# Values estimated by a neural network for materials that may not exist (not simulated directly)

We ran ML-r2SCAN on SnIn2O5 [I41/amd, No. 141] and found that its average lattice thermal conductivity κ_L at room temperature without isotope scattering (Boltzmann transport equation, r2SCAN) is 2.32 W m⁻¹ K⁻¹. When ScLa4N5 [I4, No. 79] (calculated at 300 K) is calculated with ML-r2SCAN, the lattice thermal conductivity κ_l in the absence of isotopic disorder is 2.87 W m⁻¹ K⁻¹.